According to ML-r2SCAN+rVV10, C8H22I6N2Pb [#14] has a gap to the next-higher conduction band of 0.06 eV.

At the ML-r2SCAN meta-GGA level, intermetallic Sc3Ga2 [#65] shows a reflectance (λ = 650 nm) of 54.6 %.

According to ML-r2SCAN meta-GGA, rhodium germanide (Rh5Ge3) [#194] has an average volume per atom of 14.4 Å3/atom.

At the ML-r2SCAN+U shifted to the HSE06 gap level, La2CoCrO6 [P21/c] shows a threshold energy for direct absorption of 1 per micrometer of 3.17 eV.